Estimates for ideal, clean interfaces

orthorhombic Ni₂Si(100) deposited on orthorhombic IrSi(011) by estimated r²SCAN+rVV10 => work of separation 3.39 J/m²
hexagonal Mo₂GaC(0001) deposited on cubic Al(110) by estimated r²SCAN+rVV10 => work of separation 4 J/m²
cubic V₃Sn(100) deposited on rhombohedral Ga₃PO₇(11-20) by estimated r²SCAN+rVV10 (remark: this method failed a lab check: work of separation) => work of separation 2.95 J/m²
Cmcm TiSi2(001) on C2/c SnNb2O6(100) by estimated r²SCAN+rVV10 (remark: this method failed a lab check: work of separation) => work of separation 0.46 J/m²
cubic CuAu₃(111) deposited on rhombohedral Bi₂Te₂S(0001) by estimated r²SCAN+rVV10 (remark: this method failed a lab check: work of separation) => work of separation 0.73 J/m²
P63mc BeO(0001)A on R-3 ZnPdF6(01-12) by estimated r²SCAN+rVV10 => work of separation 1.47 J/m²
cubic TbMg(110) deposited on orthorhombic GeF₂(100) by estimated r²SCAN+rVV10 (remark: this method failed a lab check: work of separation) => work of separation 2.5 J/m²
orthorhombic TiB(001) deposited on rhombohedral BaB₂O₄(11-20) by estimated r²SCAN+rVV10 (remark: this method failed a lab check: work of separation) => work of separation 1.59 J/m²
orthorhombic Sr₃Sn₂O₇(100) deposited on cubic NaBr(100) by estimated r²SCAN+rVV10 => work of separation 0.85 J/m²
cubic ZrB₁₂(111) deposited on trigonal NiTe₂(0001) by estimated r²SCAN+rVV10 => work of separation 1.35 J/m²
rhombohedral NaNO₃(10-14) deposited on cubic CaO(100) by estimated r²SCAN+rVV10 => work of separation 0.35 J/m²
cubic Au(100) deposited on tetragonal TeO₂(100) by estimated r²SCAN+rVV10 (remark: this method failed a lab check: work of separation) => work of separation 0.52 J/m²
Pm-3m NbIr3(110) on Fm-3m Cu(111) by estimated r²SCAN+rVV10 => work of separation 4.01 J/m²
orthorhombic Co₂Si(101) deposited on hexagonal Cr₂AlC(0001) by estimated r²SCAN+rVV10 => work of separation 5.39 J/m²
tetragonal NbIr(101) deposited on cubic YH₂(111) by estimated r²SCAN+rVV10 => work of separation 2.55 J/m²
cubic InSb(110) deposited on cubic NaI(100) by estimated r²SCAN+rVV10 => work of separation 0.23 J/m²
cubic CaO(100) deposited on tetragonal KAlF₄(001) by estimated r²SCAN+rVV10 => work of separation 0.47 J/m²
Pm-3m ErMg(110) on P-3m1 Ti2O(0001) by estimated r²SCAN+rVV10 => work of separation 3.15 J/m²
Aem2 Ta3S2(010) on F-43m AlP(100) by estimated r²SCAN+rVV10 (remark: this method failed a lab check: work of separation) => work of separation 0.36 J/m²
cubic NdSb(100) deposited on hexagonal Pm(0001) by estimated r²SCAN+rVV10 => work of separation 1.64 J/m²
cubic YAg(110) deposited on tetragonal Ta₃B₂(110) by estimated r²SCAN+rVV10 => work of separation 3.4 J/m²
cubic CsF(110) deposited on orthorhombic PbZrO₃(100) by estimated r²SCAN+rVV10 => work of separation 0.92 J/m²
cubic AlAs(110) deposited on cubic La₂O₃(110) by estimated r²SCAN+rVV10 => work of separation 1.88 J/m²
orthorhombic Pd₇Se₄(100) deposited on orthorhombic BeAl₂O₄(101) by estimated r²SCAN+rVV10 (remark: this method failed a lab check: work of separation) => work of separation 1.04 J/m²
orthorhombic GeAsSe(001) deposited on HfO₂(010) [Pbca] by estimated r²SCAN+rVV10 => work of separation 0.53 J/m²
hexagonal BN(0001) deposited on rhombohedral Bi₄Te₃(01-15) by estimated r²SCAN+rVV10 => work of separation 0.27 J/m²
hexagonal AlTi₄N₃(0001) deposited on cubic YbIn(110) by estimated r²SCAN+rVV10 => work of separation 3.14 J/m²
cubic Co(100) deposited on rhombohedral Bi₂Se₃(0001) by estimated r²SCAN+rVV10 (remark: this method failed a lab check: work of separation) => work of separation 1.82 J/m²
cubic TbHg(111) deposited on hexagonal Nb₅N₆(0001) by estimated r²SCAN+rVV10 => work of separation 3.42 J/m²
P41212 Ti5Si4(100) on P42/nmc Nb4O5(201) by estimated r²SCAN+rVV10 => work of separation 2.72 J/m²
TiSi₂(111) [Fddd] deposited on cubic CrN(100) by estimated r²SCAN+rVV10 (remark: this method failed a lab check: work of separation) => work of separation 1.44 J/m²
P63/mmc Re(10-11) on R-3m RbHoS2(10-11) by estimated r²SCAN+rVV10 (remark: this method failed a lab check: work of separation) => work of separation 1.48 J/m²